ML estimates for materials that may not exist (not first-principles results)

We ran ML-r2SCAN+rVV10 on 1L PtTe2 on a Ti(10-10) electrode and found that its Wad (unrelaxed) is 3.6 J/m^2.

We ran ML-r2SCAN+rVV10 on 1L GaS on a Bi(0001) electrode and found that its Wad (unrelaxed) is 0.2 J/m^2.

When 1L SnSe2 on a Pb(100) electrode is calculated with ML-r2SCAN+rVV10, the Wad (unrelaxed) is 0.6 J/m^2.

We ran ML-r2SCAN+rVV10 on 1L α-In2Se3 (tetrahedral In down) on a Re(10-10) electrode and found that its Wad (unrelaxed) is 4.6 J/m^2.

We ran ML-r2SCAN+rVV10 on 1L phosphorene on a Mo(110) electrode and found that its Wad (unrelaxed) is 4.8 J/m^2.

When monolayer SnSe2 on TiC(100) is calculated with ML-r2SCAN+rVV10, the Wad (unrelaxed) is 0.6 J/m^2.

When monolayer MoTe2 on Ta2Se is calculated with ML-r2SCAN+rVV10, the Wad (unrelaxed) is 0.3 J/m^2.

When 1L MoS2 on a ZrTe2 electrode is calculated with ML-r2SCAN+rVV10, the Wad (unrelaxed) is 0.3 J/m^2.

When 1L PtSe2 on a Ni(100) electrode is calculated with ML-r2SCAN+rVV10, the Wad (unrelaxed) is 1.8 J/m^2.

When 1L Bi2Te3 on a Ta(111) electrode is calculated with ML-r2SCAN+rVV10, the Wad (unrelaxed) is 4.2 J/m^2.

When 1L SnS on a RhTe2 electrode is calculated with ML-r2SCAN+rVV10, the Wad (unrelaxed) is 0.4 J/m^2.

We ran ML-r2SCAN+rVV10 on monolayer HfSe2 on Nb2CS2 and found that its Wad (unrelaxed) is 0.3 J/m^2.